Estimated by a model fitted to DFT

Crystal; System; Method; Result
baddeleyite-type hafnium(IV) oxide; H_i-Si_O associate; ML-HSE06; binding energy of the complex (neutral pair from neutral constituents, positive = bound) 3.45 eV
4H-carborundum; O_i-Fe_i associate; ML-predicted HSE06; binding energy of the complex ((Fe_i-O_i)^0 from Fe_i^0 + O_i^0, positive = bound) 1.15 eV